Estimated by a model fitted to DFT

Crystal, Symmetry, System, Functional, Migration barrier [eV]
SiGe, F-43m, "Se migration by the interstitial mechanism, ordered zinc-blende, charge +2", ML-estimated r2SCAN, 1.45
cubic GaAs (gallium arsenide), "F-43m, No. 216", "diffusion of interstitial tungsten, zinc-blende, neutral charge state", ML-estimated HSE06, 1.3
ZnS, F-43m, "Re migration by the vacancy mechanism, zinc-blende, on Zn's site, paired with a vacancy of Zn, charge +3", estimated HSE06, 2.26
Y2O3, Ia-3, "Nb migration by the interstitial mechanism, bixbyite, charge +2", estimated HSE06, 2.24
cubic TaC (tantalum carbide), "Fm-3m, No. 225", "vacancy-mediated sulfur diffusion on the carbon sublattice, rock-salt", ML-r2SCAN, 3.71
cubic GaP (gallium phosphide), "F-43m, No. 216", "diffusion of interstitial vanadium, zinc-blende, 1+ charge state", ML-r2SCAN, 1.03
hexagonal SiC (silicon carbide), "P63mc, No. 186", "vacancy-mediated nitrogen diffusion on the carbon sublattice, 4H, neutral charge state", estimated HSE06, 3.82
cubic ZnTe (zinc telluride), "F-43m, No. 216", "diffusion of interstitial chromium, zinc-blende, neutral charge state", ML-estimated r2SCAN, 0.52
tetragonal ordered In0.5Ga0.5As, "P-4m2, No. 115", "diffusion of interstitial fluorine, ordered zinc-blende, 1+ charge state", estimated HSE06, 1.49
TaN, P-6m2, "W migration by the vacancy mechanism, WC-type, on N's site, paired with a vacancy of N", ML-estimated r2SCAN, 4.88
monoclinic Ga2O3 (gallium oxide), "C2/m, No. 12", "diffusion of interstitial silicon, β-phase, neutral charge state", ML-estimated r2SCAN, 0.59
cubic ZnSe (zinc selenide), "F-43m, No. 216", "vacancy-mediated germanium diffusion on the zinc sublattice, zinc-blende, neutral charge state", ML-estimated r2SCAN, 1.75
cubic AlAs (aluminum arsenide), "F-43m, No. 216", "diffusion of interstitial tungsten, zinc-blende, 3+ charge state", estimated r2SCAN, 1.63
cubic Cu2O (cuprous oxide), "Pn-3m, No. 224", "diffusion of interstitial antimony, cuprite, 3+ charge state", ML-HSE06, 1.01
tetragonal GeO2 (germanium dioxide), "P42/mnm, No. 136", "vacancy-mediated niobium diffusion on the germanium sublattice, rutile, 3- charge state", ML-predicted HSE06, 3.16
cubic CaF2 (calcium fluoride), "Fm-3m, No. 225", "diffusion of interstitial beryllium, fluorite-type, neutral charge state", ML-predicted HSE06, 0.86
tetragonal ZrSiO4 (zirconium silicate), "I41/amd, No. 141", "diffusion of interstitial bromine, zircon-type, 1- charge state", ML-estimated r2SCAN, 0.15
cubic Ge (germanium), "Fd-3m, No. 227", "diffusion of interstitial nickel, diamond-cubic, 1+ charge state", ML-estimated r2SCAN, 0.13
cubic Sc2O3 (scandium oxide), "Ia-3, No. 206", "vacancy-mediated chlorine diffusion on the oxygen sublattice, bixbyite, 3+ charge state", ML-r2SCAN, 1.83
tetragonal SnO (tin monoxide), "P4/nmm, No. 129", "diffusion of interstitial antimony, tetragonal, 3+ charge state", ML-r2SCAN, 1.16
Si, Fd-3m, "B migration by the interstitial mechanism, diamond-cubic, charge +3", ML-r2SCAN, 0.39
monoclinic ZrO2 (zirconia), "P21/c, No. 14", "diffusion of interstitial manganese, monoclinic, 4+ charge state", ML-estimated r2SCAN, 2.59
In2O3, Ia-3, "Ta migration by the interstitial mechanism, bixbyite, charge +2", surrogate r2SCAN, 1.65
cubic ZrN (zirconium nitride), "Fm-3m, No. 225", "vacancy-mediated phosphorus diffusion on the nitrogen sublattice, rock-salt", ML-predicted r2SCAN, 3.86